Neural-network predictions for materials that may not exist (not calculations)

With ML-r2SCAN meta-GGA, we obtain for AuCu3-type TmPt3 a plasmonic quality factor −ε1/ε2 at 633 nm of 0.0. With ML-r2SCAN meta-GGA, we obtain for NiCuAg4 (space group I41/amd) a plasmonic quality factor −ε1/ε2 at 633 nm of 0.9.